Predictions of a model fitted to DFT for possibly hypothetical materials

Li2PdF6 (space group P42/mnm), (221) surface; ML-r2SCAN; E_surf 0.49 J m⁻²
TiCo2Si (space group Pnma), (210) slab; ML-r2SCAN; E_surf 2.28 J m⁻²
HfHgPd (space group I4/mmm), (105) slab; ML-PBEsol; E_surf 1.42 J m⁻²
NbCuO3 (space group Cm), (010) slab; ML-r2SCAN+U+rVV10; E_surf 0.98 J m⁻²
SnRhCe (space group P-62m), (10-10) slab; ML-r2SCAN; E_surf 1.24 J m⁻²
V3LaO9 (space group P21/m), (101) slab; ML-r2SCAN; E_surf 0.46 J m⁻²
Ti6In3Co2Te16 (space group R3m), (10-14) slab; ML-r2SCAN; E_surf 0.29 J m⁻²
TiIr4Ga3 (space group P4/mmm), (112) surface; ML-r2SCAN; E_surf 1.41 J m⁻²